README: all listed values are machine-learned estimates of what the stated method would give and should not be cited as calculations or measurements. Some random noise has been added.

Our surrogate hybrid DFT (HSE06) estimate of the E_bind (neutral pair from neutral constituents, energy released on pairing) for an interstitial Na atom paired with an interstitial F atom in h-BN (P63/mmc) is about 4.59 eV.
In the case of Be on Y's site next to Bi on Y's site in cubic Y2O3 (Ia-3), the binding energy of the complex for neutral pair from neutral constituents (positive if bound) from surrogate hybrid DFT (HSE06) is 3.36 eV.
We report the surrogate hybrid DFT (HSE06) Eb (neutral pair from neutral constituents, positive if bound) for the Zn_i–Mn_i center in monoclinic zirconium(IV) oxide as 0.6 eV.
For a system consisting of the Nb_Si-V_O associate in HfSiO₄ (hafnium(IV) silicate) (No. 141), the surrogate hybrid DFT (HSE06) complex binding energy (neutral pair from neutral constituents, positive = bound) is about 0.37 eV.
Surrogate hybrid DFT (HSE06) puts the E_bind (positive means attraction) for neutral defects for the germanium–oxygen complex (Ge_Si–O_N) in β-silicon nitride at about 1.2 eV.
The surrogate hybrid DFT (HSE06) data give the Eb (positive if bound) for neutral defects for a Sc interstitial defect adjacent to an Au interstitial defect in ceria (CeO2) as 2.2 eV.
Within the surrogate hybrid DFT (HSE06) approximation, the pair binding energy for neutral defects (positive means attraction) for the vacancy-Fe pair (V(O)–Fe(Ti)) in anatase TiO2 (I4_1/amd) takes the value 3.0 eV.
The entry for a pair made of the Ru interstitial and a substitutional Ta impurity at the Ga site in gallium(III) phosphide (GaP) records the surrogate hybrid DFT (HSE06) pair binding energy (energy released on pairing) for neutral pair from neutral constituents as 1.9 eV.
For reference, the surrogate hybrid DFT (HSE06) association energy (positive = bound) for neutral pair from neutral constituents for interstitial F next to interstitial Pd in BN (F-43m) is 4.5 eV.
We report the surrogate hybrid DFT (HSE06) binding energy Eb for neutral pair from neutral constituents (positive means attraction) for Al on Mo's site next to interstitial H in 2H-MoS2 (P63/mmc) as 1.7 eV.
With exchange and correlation described by surrogate hybrid DFT (HSE06), the complex binding energy (neutral pair from neutral constituents, isolated defects minus complex) for the tellurium-bromine pair (Te_O–Br_O) in ordered Hf0.5Zr0.5O2 (Pc, #7, ordered alloy structure) is about 0.46 eV.
